Output of a DFT surrogate for materials that may not exist (not first-principles results):

Within ML-GGA-PBEsol, the (10-12) surface plane of hexagonal CaHf2N3 [P6_3/mmc] is found to have a surface energy γ of 1.8 J/m2.